Approximate values from a learned model for possibly hypothetical materials (not first-principles results).

compound, space group, method, result
BaSrZn, P4/mmm, "ML-r2SCAN, quasi-harmonic to first order", average linear CTE at room temperature (r2SCAN) 20.1 ×10⁻⁶ K⁻¹
HfS4C4, P-3m1, ML-DFT (r2SCAN), mean linear CTE at room temperature 13.0 ×10⁻⁶ K⁻¹
Ta3N, No. 59, "ML-r2SCAN, quasi-harmonic to first order", average linear CTE at room temperature (r2SCAN) 5.1 ×10⁻⁶ K⁻¹
Li5Ti42As14N8, No. 63, ML-DFT (r2SCAN), mean linear CTE at room temperature 9.1 ×10⁻⁶ K⁻¹
Ti2NbSb, No. 123, "ML-r2SCAN+rVV10, quasi-harmonic to first order", average linear CTE at room temperature (r2SCAN) 8.3 ×10⁻⁶ K⁻¹
RaCaN4, No. 5, ML-DFT (r2SCAN), mean linear CTE at room temperature 18.3 ×10⁻⁶ K⁻¹
LaY3Pd12, No. 123, "ML-r2SCAN, quasi-harmonic to first order", average linear CTE at room temperature (r2SCAN) 12.6 ×10⁻⁶ K⁻¹
Ba4SiO6, No. 167, ML-DFT (r2SCAN), mean linear CTE at room temperature 14.1 ×10⁻⁶ K⁻¹
FeTiSnO6, P21/c, "ML-r2SCAN, quasi-harmonic to first order", average linear CTE at room temperature (r2SCAN) 6.9 ×10⁻⁶ K⁻¹
BaTa4Fe6O20, No. 206, ML-DFT (r2SCAN), mean linear CTE at room temperature 6.5 ×10⁻⁶ K⁻¹
Cu3GaGe, No. 59, ML-DFT (r2SCAN), mean linear CTE at room temperature 19.4 ×10⁻⁶ K⁻¹
Tm3Cr4In3S15, Pmmm, ML-DFT (r2SCAN), mean linear CTE at room temperature 8.3 ×10⁻⁶ K⁻¹